Values estimated by a neural network for real and hypothetical materials

formula & space group & functional & remark & result \\
\hline
monolayer HfSe2 on Pd(100) & - & ML-r2SCAN+rVV10 with HSE06 band edges & this method failed a lab check & n-type Schottky barrier 0.39 eV \\
K3Y3USe8 & R-3m & ML-HSE06 & - & estimated E$_g$ 2.34 eV \\
(11$\bar{2}$0) Zr$_2$Ti$_5$ surface & R$\bar{3}$m, rhombohedral & ML-PBEsol & - & E$_{vac}$ − E$_F$ 4.23 eV \\
monoclinic Ga$_{3}$Rb$_{4}$KF$_{14}$ & P2$_{1}$, No. 4 & ML-r2SCAN+rVV10 & - & shear elastic modulus 18.0 GPa \\
Gd$_2$Co$_2$Cu & Immm, orthorhombic & ML-r²SCAN & - & estimated E$_g$ 0.00 eV \\
(10$\bar{1}$0) Pt$_2$ZrSb surface & P6$_3$/mmc, hexagonal & ML-r²SCAN & - & E$_{vac}$ − E$_F$ 4.60 eV \\
ErRh9Ge2 & P-6m2 & ML-r²SCAN & 4f levels left out & estimated E$_g$ 0.00 eV \\
NdScBr$_3$ & C2/m, monoclinic & ML-r2SCAN+rVV10 & - & m$_h$* 4.8 mₑ \\